Estimated by a model fitted to DFT

## beryllium (0001)–dimolybdenum carbide (111) interface
surrogate r2SCAN+rVV10 results
remark: this method has passed no lab check, and failed one on pairs that react
interfacial cleavage energy: 3.14 J/m^2